Crystal & Symmetry & System & Theory & Result \\
\hline
HgGa4As4Se & P21/m & - & ML-r²SCAN+rVV10 & isotopically pure average lattice thermal conductivity at 300 K (r2SCAN, BTE) 2.98 W/mK \\
CuZn2GaSe4 & I-42m & at 300 K & ML-r2SCAN & lattice thermal conductivity κ$_{l}$ in the absence of isotopic disorder 9.8 W/mK \\